{"formula": "MnVZn9Ni9Au3", "sg": "P-4", "xc": "ML-r2SCAN", "ε2 at 633 nm": 19.4}
{"formula": "Hf₉Ga₄Ni₉Pd₂", "sg": "#143", "xc": "ML-r2SCAN", "ε2 at 633 nm": 21.7}
{"formula": "Hf₆TiGa₃NiIr", "sg": "#164", "xc": "ML-r2SCAN", "ε2 at 633 nm": 20.4}
{"formula": "Fe₂SnCu", "sg": "#123", "xc": "ML-r2SCAN", "ε2 at 633 nm": 18.7}
{"formula": "La₂Pd₆Si", "sg": "#166", "xc": "ML-r2SCAN", "ε2 at 633 nm": 17.3}
{"formula": "BaPb₅Pd₂", "sg": "#217", "xc": "ML-r2SCAN", "ε2 at 633 nm": 20.3}
{"formula": "TiMnRhSn", "sg": "#216", "xc": "ML-r2SCAN", "ε2 at 633 nm": 19.1}
{"formula": "ZrMo₂", "sg": "#194", "xc": "ML-r2SCAN", "ε2 at 633 nm": 36.9}